* TiCr2Ge6 [C222], Ti–Cr antisite pair, charge: 0: ML-DFT (r2SCAN) energy cost of swapping two nearby atoms 0.19 eV
* Y2TiRuLu2 [P-4m2]: ML-hybrid DFT (HSE06) predicted band gap E_g 0.00 eV
* melt-quenched amorphous ZnO–SnO2–Lu2O3 (59.7 mol% ZnO, 29.8 mol% SnO2, 10.5 mol% Lu2O3): ML-r2SCAN+rVV10 (remark: a learned potential made the glass) density 6.84 g/cc
* HfNi4As4 [I4/mmm]: ML-r2SCAN+rVV10 bulk modulus B 136 GPa
* β-In0.25Ga1.75O3/β-Al1.25Ga0.75O3 on β-Al0.75Ga1.25O3(010): an ML model of a dielectric-dependent hybrid + spin-orbit coupling (remark: this method failed a lab check) CBM of β-Al1.25Ga0.75O3 relative to β-In0.25Ga1.75O3 1.64 eV
* CaTmInO4 [Pmc2_1]: ML-hybrid DFT (HSE06) (remark: 4f levels left out) predicted band gap E_g 4.46 eV
* Al4ZnFe2Cu2Se12 [C2/m]: ML-hybrid DFT (HSE06) predicted band gap E_g 0.14 eV
* bilayer Zr2Te5 (group 15): ML-r2SCAN+rVV10 (remark: this method failed a lab check) W_sep 0.357 J/m^2
* KTa0.25Nb0.75O3–AgNbO3 heterointerface on a (001) SrSnO3 substrate: an ML model of a dielectric-dependent hybrid + spin-orbit coupling (remark: this method failed a lab check) CBM of AgNbO3 relative to KTa0.25Nb0.75O3 -0.08 eV
* Cs2K2Cd3O5 [P-1], substitutional F on the O site, at the chemical potential limit most favorable to the defect: ML-r2SCAN+rVV10 with HSE06 band edges (remark: further charges may be stable) formation energy (E_F = E_g/2) 0.15 eV
* β-Al0.25In0.25Ga1.5O3/β-In0.25Ga1.75O3 on β-Ga2O3(001): an ML model of a dielectric-dependent hybrid + spin-orbit coupling (remark: this method failed a lab check) CBM of β-In0.25Ga1.75O3 relative to β-Al0.25In0.25Ga1.5O3 -0.17 eV
* CoAg [Cmcm]: ML-DFT (r2SCAN) formation energy 0.24 eV atom⁻¹
* Ge7Si9 [Pbca], neutral Ge vacancy, at the Ge-rich extreme: ML-DFT (r2SCAN) E_f 3.29 eV
* SrMnSeO6 [P312]: ML-DFT (r2SCAN) electron effective mass m* 3.6 m0
* InP–ZnSe0.5625Te0.4375 heterointerface on a (001) Si0.78125Ge0.21875 substrate: ML-HSE06 + spin-orbit coupling (remark: this method failed a lab check) VBM of InP relative to ZnSe0.5625Te0.4375 -0.08 eV
* RbBiB6Se3S8 [P21/c]: ML-DFT (r2SCAN) shear modulus G 11.6 GPa